These calculated values have been blurred a little, so none is exact

formula	symmetry	system	theory	remark	result
β-Ga2O3	-	F_O substitution paired with a Ti_Ga substitution	approximate HSE06	-	defect-pair binding energy for F_O(+1) + Ti_Ga(0) → F_O–Ti_Ga(+1) 0.02 eV
m-ZrO2	-	Sr on Zr's site next to interstitial H	approximate HSE06	the host may rearrange around Sr_Zr–H_i(+1)	transition level below conduction band (+1/-1) 3.97 eV
β-Si3N4	P63/m	one Mg atom in place of a host Si atom and C occupying one Si site on neighbouring sites	approximate HSE06	some electrons of C_Si–Mg_Si(-4) may be the host's own; C_Si–Mg_Si(-4) may not be converged	-2/-4 charge-state transition energy above the VBM 4.93 eV
4H-SiC	-	N_C-V_C complex	approximate HSE06	-	fixed-charge binding energy (q = +2) -0.24 eV
monoclinic HfO2	P21/c	Al_Hf substitution next to substitutional calcium on the hafnium sublattice	approximate HSE06	the host may rearrange around Al_Hf–Ca_Hf(-1); the host may rearrange around Ca_Hf(0)	association energy for Al_Hf(-1) + Ca_Hf(0) → Al_Hf–Ca_Hf(-1) 1.12 eV
wurtzite AlN	-	Li_Al-O_N complex	approximate HSE06	-	complex binding energy for total charge -1 1.8 eV
sapphire (Al2O3)	-	substitutional Ga on the Al sublattice next to interstitial Cu	approximate HSE06	-	binding energy of the pair in charge state +2 0.17 eV
wurtzite GaN	-	C on Ga's site next to a vacancy of Ga	approximate HSE06	-	equilibrium binding energy at the conduction band's bottom 2.72 eV
α-quartz SiO2	-	Al_Si-Al_Si pair	approximate HSE06	-	-1/-2 ionization level above the VBM 3.45 eV
bixbyite Y2O3	-	F_O substitutional defect immediately neighbouring a single Y vacancy	approximate HSE06	the host may rearrange around F_O–v_Y(+1)	fixed-charge binding energy (q = +1) 1.32 eV
wurtzite ZnO	P63mc	nitrogen substituting for oxygen next to a Li_i interstitial	approximate HSE06	N_O–Li_i(+4) may not be converged	transition level above valence band (+4/+1) -0.06 eV
HfZrO4	Pc	Al_Hf-Ta_Hf pair, an ordered alloy	approximate HSE06	-	-1/-2 level relative to the VBM 5.54 eV
2H-WSe2	P63/mmc	Mo_W substitutional defect in the first coordination shell of the P_Se substitutional defect	approximate HSE06	-	binding energy for E_F pinned at the valence band's top -0.18 eV
cubic BN	-	C on N's site next to C on N's site	approximate HSE06	-	binding energy (positive if they attract) (C_N(0) + C_N(+1) → C_N–C_N(+1)) 0.97 eV
A-type La2O3	-	Y replacing a La atom next to a La vacancy	approximate HSE06	the host may rearrange around Y_La–v_La(-1)	location of ε(-1/-3) above the valence band edge 1.92 eV
zinc-blende InP	F-43m	Si-on-In substitution adjacent to a single Cd atom replacing In	approximate HSE06	-	fixed-charge binding energy for Cd_In(-1) + Si_In(+1) → Cd_In–Si_In(0) -0.02 eV
Cu	Fm-3m	vacancy-assisted Pd on Cu sites (with V_Cu), fcc	approximate r2SCAN	-	migration enthalpy (in all three dimensions) 1.25 eV
C	Fd-3m	P-on-C substitution and Al at a site normally held by C side by side	approximate HSE06	-	energy of the +2/+1 transition above the valence band top 0.06 eV